# Neural-network predictions for real and hypothetical materials

[ML-HSE06] Cu2HfTe3 (C2/m), Mg on Cu's site (remark: further charges may be stable): E(+1/0) - E_VBM = 0.43 eV
[ML-DD-RSH-CAM] La2Hf3N6 (C2/m, monoclinic), N vacancy (remark: further charges may be stable): E(+1/0) - E_VBM = 1.50 eV
[ML-DD-RSH-CAM] Zn3In2Te6 (R3), In on Zn's site (remark: further charges may be stable): E(+1/0) - E_VBM = 1.80 eV
[ML-r2SCAN+rVV10 with HSE06 band edges] Ca6TeS5 (C2/m), F on Te's site (remark: further charges may be stable): E(+1/0) - E_VBM = 2.72 eV
[ML-DD-RSH-CAM] Na2Cr2O7 (P-3, trigonal), Cl-on-O substitution (remark: further charges may be stable): E(+1/0) - E_VBM = 2.54 eV
[ML-DD-RSH-CAM] ZnAl2SnAs4 (I-4, tetragonal), Zn on the As site (remark: further charges may be stable): E(+1/0) - E_VBM = 0.98 eV
[ML-HSE06] HgAlSbSe (R3m, rhombohedral), La-on-Hg substitution (remark: further charges may be stable): E(+1/0) - E_VBM = 0.71 eV
[ML-r2SCAN with HSE06 band edges] AgAlO2 (Pna21), Sr on Ag's site (remark: further charges may be stable): E(+1/0) - E_VBM = 2.35 eV
[ML-DD-RSH-CAM] AlWO4 (C2/m, monoclinic), F-on-O substitution (remark: further charges may be stable): E(+1/0) - E_VBM = 2.04 eV
[ML-r2SCAN with HSE06 band edges] SeO3 (P21/c), S on Se's site (remark: further charges may be stable): E(+1/0) - E_VBM = 1.14 eV
[ML-r2SCAN with HSE06 band edges] AgCuCdSiS4 (I-4, tetragonal), F-on-S substitution (remark: further charges may be stable): E(+1/0) - E_VBM = 1.92 eV
[ML-r2SCAN with HSE06 band edges] ordered K0.75Li0.25NbO3 (P4mm, tetragonal), interstitial K (remark: further charges may be stable): E(+1/0) - E_VBM = 3.20 eV